Estimates, from a fitted model

# ML-estimated atomic volume [Å³]; ML-estimated characteristic Debye temperature [kelvins]; ML-estimated melting point [K]; ML-estimated total thermal conductivity [W/(cm K)]; ML-estimated formation enthalpy [eV/atom]
Ta3H8N2O8: 9.46, 369, 960, 0.0186, -1.64
SmAl4Fe (Pbam): 17.34, 448, 1400, 0.0448, -0.42
copper palladium fluoride CuPdF4: 12.63, 288, 1000, 0.0326, -1.73
lithium nickel fluoride LiNiF3: 10.00, 522, 1300, 0.0429, -2.61
Ag2Ga2Zn7MgS12: 20.4, 308, 1400, 0.0145, -0.94
Nb4S9Br8: 24.7, 193, 810, 0.0181, -0.92
I6BrNF4: 29.4, 110, 340, 0.0069, -0.40
Fe3Na2N3O12: 12.21, 363, 840, 0.0270, -1.08